A fitted model's guesses for materials that may not exist (not first-principles results).

With ML-r2SCAN+U shifted to the HSE06 gap, we obtain for Tl3Cr3CoO8 (C2) a direct absorption onset at α = 10 μm⁻¹ of 3.0 eV.